Surrogate-model predictions

| crystal | functional | remark | work of separation W_sep [J m-2] |
|---|---|---|---|
| P63/mmc AlTi4N3(0001) on I4/mmm ZrAl3(101) | ML-r2SCAN+rVV10 | - | 3.71 |
| Pnma Cs2S(001) on Pnma GdScO3(001) | ML-r2SCAN+rVV10 | - | 0.36 |
| HfRu (110) on top of cesium fluoride (100) | ML-r2SCAN+rVV10 | this method failed a lab check: work of separation | 0.84 |
| hafnium (10-10) on top of KErS₂ (0001) | ML-r2SCAN+rVV10 | this method failed a lab check: work of separation | 0.34 |
| nickel monoaluminide (110) on top of SrCaSi (001) | ML-r2SCAN+rVV10 | this method failed a lab check: work of separation | 1.58 |
| RbHoS₂ (10-14) on top of silver indium selenide (110) | ML-r2SCAN+rVV10 | - | 0.51 |
| Fd-3m YPt2(110) on P63/mmc Ti3SiC2(0001) | ML-r2SCAN+rVV10 | - | 4.36 |
| V₈N (100) on top of niobium (110) | ML-r2SCAN+rVV10 | - | 4.94 |